crystal; symmetry; theory; high-frequency polarizability α∞ [Å³ per formula unit]
PuU₃K₄O₁₂; P2, #3; ML-r2SCAN+U and HSE06; 38.4